ML estimates for known or invented materials (not first-principles results)

Formula & Symmetry & System & Theory & Remark & Result \\
\hline
monoclinic Na2Cr3O10 & No. 15 & - & ML-r²SCANh & - & ε(0) 6.12 \\
rhombohedral YScMo3O8 & No. 166 & - & ML-r²SCAN+rVV10 & - & estimated band gap 0.56 eV \\
rhombohedral W3O & No. 167 & - & ML-r²SCAN & - & formation energy from the elements -0.34 eV/atom \\
ML GaTe in contact with Ir(111) & - & - & ML-r²SCAN+rVV10 & - & work of adhesion W_adh for rigid separation 1.23 J/m2 \\
Na4Mn2C3O10 & C2/c & (001) surface & ML-r²SCAN+U & - & E_vac − E_VBM 3.96 eV \\
orthorhombic AgAlCrSe & No. 29 & - & ML-r²SCAN+rVV10 & - & formation energy from the elements -0.25 eV/atom \\
trigonal NdAg2InO4 & No. 164 & - & ML-r²SCAN & 4f levels left out & estimated band gap 1.34 eV \\
ML GaTe in contact with Ru(0001) & - & - & ML-r²SCAN+rVV10 & - & work of adhesion W_adh for rigid separation 1.37 J/m2 \\
Nb3S4 & R-3 & - & ML-r²SCAN+rVV10 & - & estimated band gap 0.00 eV \\
orthorhombic AcLaBi2Mo4O18 & No. 24 & - & ML-r²SCAN & - & formation energy from the elements -2.40 eV/atom \\
Cu3NbSe4(100)/CdSnAs2(110) heterojunction & - & - & ML-r²SCAN+rVV10 with HSE06 band edges & - & VBO (Cu3NbSe4 − CdSnAs2) -0.46 eV \\
WFe3Pd2 & P4/mmm & - & ML-PBEsol+SOC & - & resistivity ρ at 300 K 21.0 uOhm cm \\